Estimated by a model fitted to DFT

Q: What does ML-HSE06 give for Sn in place of one Si atom next to a Mn interstitial in Si-I?
A: The reaction energy gain for Sn_Si(0) + Mn_i(+1) → Sn_Si–Mn_i(+1) is 0.17 eV.

Task: estimate the ML-r2SCAN result for Ba on the C site paired with a C vacancy with charge +2 in SiC (P63mc) (4H).
Answer: rate-limiting migration barrier 5.65 eV

Q: What does ML-predicted HSE06 give for the P_Hf substitutional defect next to an extra H atom between lattice sites in polar orthorhombic HfO2 (Pca21)?
A: The binding energy (positive if they attract) (P_Hf(-1) + H_i(-1) → P_Hf–H_i(-2)) is 1.12 eV.

Q: What does ML-estimated HSE06 give for Nb occupying one Al site paired with C substituting for O at nearest-neighbour distance in α-Al2O3?
A: The binding energy (positive if they attract) (between neutral defects) is 4 eV.